Rough figures, taken from calculations and perturbed at random.

Turning to MgI2 on HfNCl (remark: this method failed a lab check: barrier for holes), the approximate r²SCAN+rVV10 with HSE06 band edges VBM of the bottom layer relative to the top layer amounts to about -0.99 eV.
For reference, the approximate r²SCAN+rVV10 with HSE06 band edges VBM of the bottom layer relative to the top layer for monolayer MoO₃ stacked on monolayer ZrSSe (remark: unreliable, as it has next to no gap; this method failed a lab check: barrier for holes) is about 2.08 eV.
The entry for monolayer ZrSe₂ stacked on monolayer WTeS (remark: this method failed a lab check: barrier for holes) records the approximate r²SCAN+rVV10 with HSE06 band edges VBM of the bottom layer relative to the top layer as -0.12 eV.
The VBM of the bottom layer relative to the top layer obtained with approximate r²SCAN+rVV10 with HSE06 band edges for CdCl2 on SnS (remark: this method failed a lab check: barrier for holes) is 3.01 eV.
For the VBM of the bottom layer relative to the top layer of monolayer BiOCl stacked on monolayer WS₂ (remark: this method failed a lab check: barrier for holes), approximate r²SCAN+rVV10 with HSE06 band edges yields 2.38 eV.
We consider PtTeS on CdPSe3 (remark: this method failed a lab check: barrier for holes), for which the approximate r²SCAN+rVV10 with HSE06 band edges VBM of the bottom layer relative to the top layer is 0.38 eV.
The approximate r²SCAN+rVV10 with HSE06 band edges result for the VBM of the bottom layer relative to the top layer of PtO2 on HfS3 (remark: this method failed a lab check: barrier for holes) is 1.66 eV.
